Estimated by a model fitted to DFT

Crystal	Functional	Remark	Interfacial work of separation [J m-2]
ZrSiS(001)/NbIr3(100) interface	surrogate r2SCAN+rVV10	-	2.5
La2BiO2(101)/Pd2B(010) interface	surrogate r2SCAN+rVV10	-	1.72
YCu5(10-10)/orthorhombic BiVO4(010) interface	surrogate r2SCAN+rVV10	this method failed a lab check: work of separation	1.93
Sb(0001)/cubic CdSe(110) interface	surrogate r2SCAN+rVV10	this method failed a lab check: work of separation	0.26